Output of a DFT surrogate

crystal, symmetry, functional, average imaginary part of the interband relative permittivity (800–2500 nm)
CuGaTiSe2O, Cmcm, ML-r2SCAN meta-GGA, 14.5